Estimates for ideal, clean interfaces

Q: What does ML-estimated r2SCAN+rVV10 give for cubic PbS(110)/hexagonal InGaO3(11-20)?
A: The work of separation is 0.91 J/m2.

Task: estimate the ML-estimated r2SCAN+rVV10 result for cubic RuAl(111)/monoclinic V2O5(001) (remark: this method failed a lab check: work of separation).
Answer: work of separation 2.49 J/m2